# Approximate values from a learned model for materials that may not exist (not simulated directly)

We ran ML-r²SCAN on Ce1 Li8 S3 Se3 in Cmc2₁ and found that its largest longitudinal e is 0.2 C/m².

When Zr14Al4SnTeC8 in P-3 is calculated with ML-r²SCAN, the elastic constant (C11) is 287 GPa.

When Gd$_{6}$Se$_{2}$SO$_{18}$ in R$\bar{3}$c, #167 is calculated with ML-r²SCAN, the strongest infrared line is 576 cm-1.

When U4GeBiO2 in P2/m is calculated with ML-r2SCAN+rVV10, the elastic constant (C66) is 55 GPa.

When BiTeCl in P6$_{3}$mc, #186 is calculated with ML-r2SCAN+rVV10, the density is 6.2 g/cm³.

We ran ML-r²SCAN on La5PrNi4Ge4 in P4mm (remark: 4f moments left out) and found that its magnon bandwidth is 188 meV.

When Mg3Si2Ga4 in C2/m is calculated with ML-r²SCAN, the daylight through a 10 nm film is 10 %.

We ran ML-r²SCAN on Cd$_{7}$Sc(BO$_{3}$)$_{6}$ in R$\bar{3}$, #148 and found that its vibrational free energy (50 K) is 83 meV/atom.